Estimates, from a fitted model

# ML-estimated bandgap [eV]
Hg0.3Zn0.7Te is 1.15
I41/a KB3P2Se10 is 2.53
Na4InAg2Sb3 is 0.78
EuZnPO is 1.20
SrCu2SnSe4 is 1.59
Ca3SmYbS6 is 2.43
PSeCl is 2.59
Sn2SbS1.4Se0.6I3 is 1.56
K0.25Cs0.75Nd2Ag3Te5 is 1.22
TlBiP2O6 is 3.41
R-3m RbW2O6 is 2.42
Na2CdSi2S6 is 3.26
Cd0.2Ga0.8Sb0.8Se0.2 is 0.80
Li3Ca6Mg8In3O20 is 5.27
P4mm Pb0.5Bi0.16Ti0.5Co0.84O3 is 1.98
Fe0.92Y0.08O is 1.04
La1.3Sb0.7YO4Cl is 3.37
Cs2SnBr1.41Cl4.59 is 4.03
BaY2Se4 is 2.29
Sc0.8In0.2HO2 is 5.21
Tl0.95Li0.05GaTe2 is 0.98
Ba2SiSe4 is 3.00
B0.94N0.06 is 1.73
Cu1.75Ba0.25SiO4 is 2.41
Cs2CuBiBr6 is 1.94
ordered Zn0.5Hg1.5SeBr2 is 2.17
Zn0.96Hg0.04Te is 2.00
Ga0.9Hg0.1Sb0.86Te0.14 is 0.64
Gd1.71Sc2.29S6 is 1.98
YbTlP2S6 is 1.92
Rb2La2TlGaSe6 is 2.27
Cu2Se4.2S0.8 is 1.24